ML-r²SCAN gives Nb10Sn3GeP2 (I4/mcm) a C11 of 317 GPa.
ML-r²SCAN+SOC predicts that orthorhombic VCs3O2Se2 (Imm2) has a spin splitting of the valence band of 0.23 meV.
ML-r²SCAN gives hexagonal Zr2Ca (P6/mmm) an rms band velocity at the Fermi level of 3.63 ×10⁵ m/s.
ML-HSE06 predicts that monoclinic PbCO2 (C2) has a predicted direct gap Eg^dir of 3.79 eV.
ML-r²SCAN shifted to the HSE06 gap gives triclinic ZnTl2B2O5 (P-1) a photovoltaic efficiency limit of a 0.5 μm film from direct optical transitions of 0.3 %.
ML-r²SCAN predicts that monoclinic GaRu4Ir3 (Cm) has a spin polarisation at the Fermi level of 2 %.
ML-r²SCAN gives tetragonal ordered BeTe0.25S0.75 (P-4m2) a bulk modulus of elasticity of 83 GPa.
ML-r²SCAN gives a neutral Mo vacancy in MoCoP (Pnma) (Mo-rich) a change in net magnetic moment of -0.23 Bohr magnetons.
ML-r²SCAN predicts that monoclinic Ge8Ir3Pd3Rh2 (Pm) has a reflectance (λ = 633 nm) of 49.2 %.
ML-r²SCAN predicts that orthorhombic LaCS3 (Pna21) has a maximum e31,f of 0.259 C m⁻².
ML-r²SCAN+rVV10 with HSE06 band edges predicts that BaHI (001) [P4/nmm] with a TiRu (110) [Pm-3m] overlayer (remark: this method failed a lab check) has an EF − Ev at the interface of 2.51 eV.
ML-r²SCAN gives LaFeCeO4 (Pmc21) a net magnetization of 0.001 Bohr magnetons per atom.
ML-r²SCAN+rVV10 predicts that trigonal ScYCs2Se4 (P-3m1) has a Debye sound velocity vD of 2.54 km s⁻¹.
ML-r²SCAN gives orthorhombic RhHf4C2 (Cmcm) an interband contribution to ε2 at 3 eV of 11.0.
ML-r²SCAN with HSE06 band edges gives LaS deposited on GaN (10-10) (remark: this method failed a lab check) an EF − Ev at the interface of 2.26 eV.
ML-r²SCAN gives a neutral V vacancy in Ti4VAl10Ge5 (I4/m) (V-rich) a change in net magnetic moment of 0.13 Bohr magnetons.